Machine-learning estimates, not calculations

[surrogate HSE06] bixbyite Sc2O3, Mo_Sc-Nb_Sc complex: binding energy of the neutral pair = 0.47 eV
[ML-predicted HSE06] rhombohedral perovskite LaAlO3, single Mo atom replacing Al and an extra F atom between lattice sites on neighbouring sites: binding energy, neutral complex from neutral partners = 3.59 eV
[surrogate HSE06] cuprite Cu2O, Mg occupying one Cu site as a nearest neighbour of interstitial Fe: binding energy (positive if they attract) (between neutral defects) = 0.74 eV
[ML-HSE06] zinc-blende InP in F-43m, complex of a vacant In site and a N interstitial: binding energy for all-neutral constituents = 1.98 eV
[surrogate HSE06] β-Si3N4, Se at a site normally held by N with C on the Si sublattice as its nearest neighbour: binding energy for C_Si(-2) + Se_N(+1) → C_Si–Se_N(-1) = 3.53 eV
[surrogate HSE06] C-type Y2O3, Cl_O-Fe_i complex: pair binding energy at total charge +2 = -0.2 eV
[ML-predicted HSE06] diamond cubic Si, interstitial Si beside a Mg_Si substitution: fixed-charge binding energy for Mg_Si(0) + Si_i(+2) → Mg_Si–Si_i(+2) = 3.46 eV
[ML-predicted HSE06] monoclinic HfO2 in P21/c, Sn on the Hf site next to a Hf_i interstitial: binding energy with pair and constituents neutral = 2.48 eV
[ML-predicted HSE06] 4H-SiC in P63mc, Pd_Si-Sn_C complex: binding energy of the pair in charge state +1 = 1.45 eV
[ML-predicted HSE06] InGaZnO4 in P2/m, boron at an indium site next to a Be_Zn substitution, an ordered alloy: energy released by the reaction B_In(+1) + Be_Zn(+1) → B_In–Be_Zn(+2) = 0.08 eV
[surrogate HSE06] zinc-blende GaAs, complex of the O_As substitutional defect and the Nb_Ga substitutional defect at nearest-neighbour separation: charge-conserving binding energy for Nb_Ga(0) + O_As(-1) → Nb_Ga–O_As(-1) = 0.89 eV
[surrogate HSE06] Si2N2O in Cmc21, In on Si's site next to N on O's site: reaction energy gain for In_Si(0) + N_O(0) → In_Si–N_O(0) = 0.94 eV
[ML-HSE06] HfSiO4 in I41/amd, substitutional Zr on the Si site paired with Cl substituting for O at nearest-neighbour distance: reaction energy gain for Cl_O(-1) + Zr_Si(-2) → Cl_O–Zr_Si(-3) = 0.59 eV
[ML-HSE06] HfZrO4 in Pc, nearest-neighbour configuration of the Ge-on-Hf substitution and a single F atom replacing O, an ordered alloy: fixed-charge binding energy for F_O(+1) + Ge_Hf(-2) → F_O–Ge_Hf(-1) = 0.73 eV
[ML-estimated HSE06] quartz-type GeO2, zinc on the germanium site paired with substitutional zirconium on the germanium sublattice: binding energy at E_F = the host's own trapped hole's level = 0.43 eV
[ML-estimated HSE06] wurtzite GaN in P63mc, Hf_Ga-N_i complex: binding energy (positive if they attract) (Hf_Ga(+1) + N_i(-1) → Hf_Ga–N_i(0)) = 1.47 eV
[ML-predicted HSE06] zinc-blende SiGe, one N atom in place of a host Si atom adjacent to the C_Si substitutional defect, an ordered alloy: binding energy of the pair in charge state -1 = 0.18 eV
[surrogate HSE06] rutile TiO2, one N atom in place of a host O atom and substitutional F on the O site on neighbouring sites: complex binding energy with E_F at the host's own trapped hole's level = -0.44 eV
[ML-HSE06] wurtzite BeO, 1NN complex of the O monovacancy with the P_O substitutional defect: binding energy (positive if they attract) (between neutral defects) = 2.18 eV
[ML-predicted HSE06] monoclinic ZrO2, Ta atom occupying a Zr site beside Ag substituting for Zr: binding energy for Ag_Zr(-3) + Ta_Zr(0) → Ag_Zr–Ta_Zr(-3) = 0.17 eV
[ML-estimated HSE06] In0.5Ga0.5As, with In and Ga in alternate (001) planes (the real alloy is mostly random), fluorine at an arsenic site paired with the arsenic vacancy: binding energy of the +1 complex = 0.53 eV
[surrogate HSE06] rock-salt MgO, C_Mg substitution next to sodium substituting for magnesium: reaction energy gain for C_Mg(-1) + Na_Mg(-1) → C_Mg–Na_Mg(-2) = 0 eV
[ML-HSE06] germanium, Mo-on-Ge substitution with the C interstitial as its nearest neighbour: binding energy (positive if they attract) (between neutral defects) = 1.26 eV
[surrogate HSE06 hybrid DFT] alpha-quartz silicon dioxide, pair made of vanadium in an interstitial position and arsenic incorporated on the silicon sublattice: binding energy (positive if they attract) (As_Si(-1) + vanadium_i(-1) → As_Si–vanadium_i(-2)) = 0.83 eV